Crystal & Theory & Remark & Work of separation [J/m²] \\
\hline
cubic C(100)/SrMg2Bi2(0001) stack & ML-r2SCAN+rVV10 & this method failed a lab check & 1.78 \\
I41/amd YSi2(001) on Pbca HfO2(010) & ML-r2SCAN+rVV10 & this method failed a lab check & 1.56 \\
I23 Bi12SiO20(110) on Pnma GeS(001) & ML-r2SCAN+rVV10 & this method failed a lab check & 0.46 \\
Zr5Si3(10-10)/FeCo(110) stack & ML-r2SCAN+rVV10 & this method failed a lab check & 4.13 \\
Nb4O5(101)/ZrSe3(001) stack & ML-r2SCAN+rVV10 & this method failed a lab check & 1.60 \\
Ir3Ge7(100)/Ta2Se(001) stack & ML-r2SCAN+rVV10 & this method failed a lab check & 0.73 \\
R-3m LaCuO2(01-12) on Imm2 Cu2SnTe3(010) & ML-r2SCAN+rVV10 & this method failed a lab check & 0.50 \\
MgSc2S4(100)/Cu(100) stack, lattice match 4 & ML-r2SCAN+rVV10 & this method failed a lab check & 1.44 \\
Pnma Pd3B(001) on F-43m CdTe(110) & ML-r2SCAN+rVV10 & this method failed a lab check & 1.37 \\
AgGaS2(101)/Rb2S(110) stack & ML-r2SCAN+rVV10 & this method failed a lab check & 0.80 \\
PtSn(10-10)/SiSe2(010) stack & ML-r2SCAN+rVV10 & this method failed a lab check & 0.27 \\
SnO2(100)/MoSe2(0001) stack & ML-r2SCAN+rVV10 & this method failed a lab check & 0.33 \\
Rb2TeCl6(110)/AlSb(110) stack & ML-r2SCAN+rVV10 & this method failed a lab check & 0.57 \\
AlInN2(100) [wurtzite (11-20)]/CsF(110) stack & ML-r2SCAN+rVV10 & this method failed a lab check & 1.07 \\
Cs2O(0001)/Au(111) stack, lattice match 2 & ML-r2SCAN+rVV10 & this method failed a lab check & 0.77 \\
cubic BN(110)/BaS3(001) stack & ML-r2SCAN+rVV10 & this method failed a lab check & 0.38 \\
P63/mmc Ru(0001) on Immm Na2PtO2(011) & ML-r2SCAN+rVV10 & this method failed a lab check & 0.81 \\
NaMgF3(010)/Mg2SiO4(010) stack & ML-r2SCAN+rVV10 & this method failed a lab check & 1.58 \\
P42/nmc ZrO2(001) on C2/c ZnSiO3(110) & ML-r2SCAN+rVV10 & this method failed a lab check & 1.36 \\
Fe3Si(110)/Bi2HgO6(110) [P4_2/mnm] stack & ML-r2SCAN+rVV10 & this method failed a lab check & 4.13 \\
Nd2O3(0001)/MgTa2O6(100) stack & ML-r2SCAN+rVV10 & this method failed a lab check & 1.58 \\
RuAl(110)/ScSi(111) stack & ML-r2SCAN+rVV10 & this method failed a lab check & 3.77 \\
Al(111)/Sr3P2O8(0001) stack & ML-r2SCAN+rVV10 & this method failed a lab check & 0.42 \\
Xe(110)/TiN(100) stack & ML-r2SCAN+rVV10 & this method failed a lab check & 0.23 \\